Estimates from a network trained on simulations:

We ran ML-DFT-HSE06 on Na2UBr2Cl4 in C2/m and found that its predicted band gap is 3.29 eV.
We ran ML-DFT-HSE06 on the Ga2Ba4Te2S5(101) surface in #127 (from the bulk band edges) and found that its ionization energy is 5.24 eV.
We ran ML-HSE06 + spin-orbit coupling on the Al0.6875In0.3125Sb/Ga0.3125In0.6875Sb heterojunction (substrate: Zn0.5Mg0.5Te(110)) (remark: this method failed a lab check) and found that its hole barrier from the first layer into the second is -0.40 eV.
We ran ML-DFT-r2SCAN on TaHfBaKO6 in #129 and found that its hole mass is 2.45 m_e.
We ran ML-DFT-r2SCAN on Sr4La3Au2 in C2/m and found that its formation energy is -0.33 eV per atom.
We ran ML-r²SCAN+rVV10 on the scandium gallium bismuth telluride Sc6GaBiTe12 in #149 and found that its formation energy is -1.10 eV per atom.
When the molybdenum iridium boride Mo2IrB2 in #69 is calculated with ML-DFT-r2SCAN, the predicted band gap is 0.00 eV.
We ran ML-r²SCAN with HSE06 band edges on a Mg-for-Y substitution in barium yttrium oxide Ba3Y2O6 in #139 (remark: further charges may be stable) and found that its transition level above valence band (0/-1) is 0.86 eV.
When amorphous As68Al32 oxynitride with 33% N is calculated with ML-DFT-HSE06 (remark: a learned potential made the glass), the predicted gap with tail states is 3.51 eV.
When the Ga0.6875In0.3125As/Al0.625In0.375As heterojunction (substrate: GaAs(001)) is calculated with ML-HSE06 + spin-orbit coupling (remark: this method failed a lab check), the hole barrier from the first layer into the second is 0.32 eV.
We ran ML-DFT-r2SCAN on V2Si6B5C2 in P-6c2 and found that its formation energy is -0.18 eV per atom.
When CoAl(110) on Y2SiO5(001) (X2 oxyorthosilicate structure) is calculated with ML-r²SCAN+rVV10 with HSE06 band edges, the electron barrier is 3.15 eV.